Surrogate-model predictions

Ce(111) on diamond-type C(001) / ML-predicted r2SCAN+rVV10 (remark: this method failed its lab check) / ideal work of separation 3.7 J m⁻²
face-centered cubic Pb(111)/rhombohedral B6As(01-12) stack / ML-predicted r2SCAN+rVV10 (remark: this method failed a lab check: work of separation) / ideal work of separation 1.5 J m⁻²
tetragonal Nb5Se4(100)/tetragonal MoSi2(101) stack / ML-predicted r2SCAN+rVV10 / ideal work of separation 1.1 J m⁻²
orthorhombic Ge2ON2(110)/tetragonal CuBSe2(101) stack / ML-predicted r2SCAN+rVV10 / ideal work of separation 1.1 J m⁻²
Fm-3m Pt(100) on Fm-3m Ir2P(110) / ML-predicted r2SCAN+rVV10 / ideal work of separation 4.2 J m⁻²
tetragonal Sn(100)/tetragonal WSi2(001) stack / ML-predicted r2SCAN+rVV10 / ideal work of separation 1.6 J m⁻²
CrB-type TaB(001)/tetragonal Ta4N5(100) stack / ML-predicted r2SCAN+rVV10 / ideal work of separation 3.7 J m⁻²
antiperovskite Ti3AlC(111)/rhombohedral B6P(0001) stack / ML-predicted r2SCAN+rVV10 (remark: this method failed a lab check: work of separation) / ideal work of separation 4.9 J m⁻²
tetragonal TiAl(110)/tetragonal BaWO4(001) stack / ML-predicted r2SCAN+rVV10 (remark: this method failed a lab check: work of separation) / ideal work of separation 1.4 J m⁻²
monoclinic CuAl(10-1)/cubic PbTiO3(100) stack / ML-predicted r2SCAN+rVV10 (remark: this method failed a lab check: work of separation) / ideal work of separation 1.9 J m⁻²
Fm-3m Au(110) on Pnma BaCu2S2(100) / ML-predicted r2SCAN+rVV10 (remark: this method failed a lab check: work of separation) / ideal work of separation 1.8 J m⁻²
cubic Fe(110)/cubic ZnS(110) stack / ML-predicted r2SCAN+rVV10 (remark: this method failed a lab check: work of separation) / ideal work of separation 1.7 J m⁻²
L12 VRh3(100)/rhombohedral Sb(0001) stack / ML-predicted r2SCAN+rVV10 / ideal work of separation 2.5 J m⁻²
Zr(0001) on Ti-terminated Ti5Si3(10−11) / ML-predicted r2SCAN+rVV10 (remark: this method has passed no lab check, and failed one on pairs that react) / ideal work of separation 3.6 J m⁻²
Cd(0001) on Si-terminated Mo3Si(110) / ML-predicted r2SCAN+rVV10 (remark: this method has passed no lab check, and failed one on pairs that react) / ideal work of separation 1.4 J m⁻²
hexagonal Ti2AlC(0001)/hexagonal SrAg5(10-10) stack / ML-predicted r2SCAN+rVV10 / ideal work of separation 2.8 J m⁻²
cubic NbC(100)/hexagonal Tm(0001) stack / ML-predicted r2SCAN+rVV10 / ideal work of separation 3 J m⁻²
R-3m Bi3Se4(0001) on I4/mmm NbGa3(112) / ML-predicted r2SCAN+rVV10 / ideal work of separation 1.2 J m⁻²
cubic ScS(100)/tetragonal MoO2(100) stack / ML-predicted r2SCAN+rVV10 / ideal work of separation 1.9 J m⁻²
Pm-3m NdHg(100) on Fm-3m Th(100) / ML-predicted r2SCAN+rVV10 / ideal work of separation 2.1 J m⁻²
NaCl-type NdTe(100)/rhombohedral PdCoO2(01-12) stack / ML-predicted r2SCAN+rVV10 / ideal work of separation 2.1 J m⁻²
La(001) on YSi(010) / ML-predicted r2SCAN+rVV10 (remark: this method has passed no lab check, and failed one on pairs that react) / ideal work of separation 1.7 J m⁻²
I4/mmm VNi3(112) on I4/mmm NbPd3(112) / ML-predicted r2SCAN+rVV10 / ideal work of separation 4.4 J m⁻²
R-3m MoB2(01-12) on R-3m SrCN2(01-12) / ML-predicted r2SCAN+rVV10 (remark: this method failed a lab check: work of separation) / ideal work of separation 1.2 J m⁻²
hexagonal Zr(10-11)/monoclinic CuAl(10-1) stack / ML-predicted r2SCAN+rVV10 / ideal work of separation 3.3 J m⁻²
orthorhombic perovskite NaMgF3(001)/cubic ZnTe(110) stack / ML-predicted r2SCAN+rVV10 / ideal work of separation 0.3 J m⁻²
I41/amd Mo2N(101) on Pm-3n V3Sb(100) / ML-predicted r2SCAN+rVV10 / ideal work of separation 5.1 J m⁻²
bct In(001)/SnSe(010) [Cmcm] stack / ML-predicted r2SCAN+rVV10 (remark: this method failed a lab check: work of separation) / ideal work of separation 0.6 J m⁻²
tetragonal VNi3(001)/cubic PbTe(100) stack / ML-predicted r2SCAN+rVV10 (remark: this method failed a lab check: work of separation) / ideal work of separation 2.1 J m⁻²
L21 Co2FeGa(111)/α-Al(111) stack / ML-predicted r2SCAN+rVV10 / ideal work of separation 4.2 J m⁻²
Fm-3m Ir(111) on P-3m1 CaZn2As2(0001) / ML-predicted r2SCAN+rVV10 (remark: this method failed a lab check: work of separation) / ideal work of separation 2.3 J m⁻²
Im-3m Na(100) on C2/c SrGa4O7(110) / ML-predicted r2SCAN+rVV10 (remark: this method failed a lab check: work of separation) / ideal work of separation 1.4 J m⁻²